| Crystal | Symmetry | Theory | Remark | Result |
|---|---|---|---|---|
| ScTi$_{2}$Ni$_{2}$Pd$_{2}$Si$_{4}$ | Pm | ML-r²SCAN | - | formation energy -0.8 eV per atom |
| a-SiO$_{2}$/(Dy,U)O$_{x}$/a-HfO$_{2}$ (Dy:U = 50:50 in the interlayer) | - | ML-r²SCAN | a learned potential made the glass; this method failed a lab check; the HfO2 is largely crystalline | threshold shift -0.19 V |
| NaAuS | Ccc2 | ML-r²SCAN+rVV10, without spin-orbit coupling, over all directions | - | electron effective mass 0.4 electron masses |
| Cr$_{3}$InC | Pm$\bar{3}$m | ML-r²SCAN | - | plasma frequency 2.5 eV |